Estimates, from a fitted model

For each compound: ML-estimated volume per atom V₀ [Å³]; ML-estimated Debye temperature [K]; ML-estimated formation enthalpy [eV/atom]; ML-estimated bulk modulus K [GPa]; ML-estimated total thermal conductivity [W/(m K)]
La3BSe3O3: 20.6 263 -2.8 69 1.92
InRbBAs2HO9: 13.27 361 -1.9 51 2.17
SP2Pb2O10: 13.25 301 -2.0 56 1.32
Sb11Co2Se8: 25.5 215 -0.22 49 0.99
Re4I8O9: 25.4 144 -0.9 20 1.75
Tl2ZnC2O6: 14.49 234 -1.4 45 1.00
Cl2Mo2S11Se4: 24.4 188 -0.34 17 1.60
Mo2MnK2N4O18: 14.20 267 -1.1 28 1.40
Sb2H6Ag3OI14: 30.4 103 -0.29 12 0.433
CuNb2K3S12: 24.4 224 -0.9 22 1.27
ZrPTe [P4/nmm]: 21.8 290 -1.1 53 8.5
NiGd2BaS5: 22.4 269 -1.9 66 1.12
Mo2H6C2O13: 11.16 298 -1.4 22 2.00
Cs3Sc0.05Bi1.95Br9: 38.4 121 -1.4 12 0.227
EuMgGe: 25.1 270 -0.70 46 2.45
Nb2Zr2Ge3: 17.67 393 -0.79 150 11.6
Hf10B6N: 14.76 380 -0.78 180 22.5
CoKSb: 28.3 185 -0.24 25 4.39
KB11C2OHgH13: 10.71 283 -0.30 16 1.75
Na2K2B10O17: 11.50 459 -2.6 34 2.70
CuSrCO3F2: 11.51 401 -2.4 76 2.31
Zn2La6Si7: 23.6 359 -0.75 77 5.4
Ga2Er2N: 17.83 335 -1.1 110 19.6
Ta4O9I8: 23.6 187 -1.8 41 2.15